Learned estimates of DFT results for known or invented materials (not first-principles results)

ML-DFT (r2SCAN) gives the Sc-Pd-Zn-Al compound ScPd<sub>2</sub>ZnAl<sub>2</sub> in P-3m1 (remark: probably metallic, and in good metals electrons carry most of the heat) a minimum lattice thermal conductivity of 0.86 W/(m K).
ML-DFT (r2SCAN) gives Nb<sub>2</sub>O<sub>8</sub>SnTe in Pm a minimum lattice thermal conductivity of 1.01 W/(m K).